Estimates, from a fitted model

# ML-estimated volume per atom [Å³ per atom]; ML-estimated elastic modulus [GPa]; ML-estimated highest phonon frequency [cm^-1]; ML-estimated Debye temperature [kelvin]
rubidium calcium fluoride Rb2CaF4 19.65, 46.5, 345, 292
B1 F18 K3 Zr3 14.64, 36.5, 901, 273
H8 N2 O3 Si2 W1 10.29, 35.2, 2709, 325
Ba2Cu2B6O13 (P-1) 12.03, 74, 1545, 378
Br2 Ca1 O6 15.42, 44.0, 842, 280
CaTa2Co3O9 (P-3c1) 11.13, 190, 805, 465
Sr2As2O6 15.14, 86, 836, 356
potassium molybdenum tungsten oxide K4MoW3O14 15.17, 62, 1024, 279
Ca2Sn0.85Ge0.15O4 12.89, 173, 682, 523
Zn2P2H7CS5O8 13.20, 33.9, 3124, 309
Cl12 Eu1 N1 P2 27.7, 13.3, 844, 155
rubidium zirconium oxide Rb4ZrO4 22.7, 34.0, 592, 210
Ba1 Bi2 Cl1 O4 19.51, 57, 588, 212
calcium manganese iridium oxide CaMnIrO6 12.18, 116, 692, 380
CuH8C6Br2N2 11.95, 17.4, 3408, 233
Rb1 Se8 W2 Yb1 28.2, 27.6, 315, 137
LiH5WSO9 10.59, 36.5, 2763, 318
Al6 O15 Pb5 Pt1 14.96, 94, 913, 312
praseodymium gallium hydride PrGaH6 10.11, 78, 1793, 398
C4H4OCl 11.02, 13.6, 3388, 262
tantalum copper silver selenide TaCu2AgSe4 23.9, 42.6, 274, 188
erbium indium sulfide ErInS3 23.2, 67, 343, 245
La2Ti intermetallic 30.4, 44.4, 166, 175
Ba9Sr3Lu7H3O24 16.06, 127, 1160, 313